Estimates for ideal, clean interfaces

At the ML-estimated r2SCAN+rVV10 level, P21/m TiS3(001) on C2/c CaAl4O7(110) shows a work of interfacial separation of 0.43 J m⁻². According to ML-estimated r2SCAN+rVV10, platinum(001) in contact with rock salt-type vanadium nitride (001) (remark: this method has passed no lab check, and failed one on pairs that react) has a work of separation (WoS) of 2.66 J m⁻². According to ML-estimated r2SCAN+rVV10, hafnium digermanide (001) deposited on zirconium(10-11) has a work of interfacial separation of 3.8 J m⁻². At the ML-estimated r2SCAN+rVV10 level, P6/mmm NdGa2(10-11) on Pnma AlO2H(100) (remark: this method failed a lab check: work of separation) shows a work of interfacial separation of 0.68 J m⁻².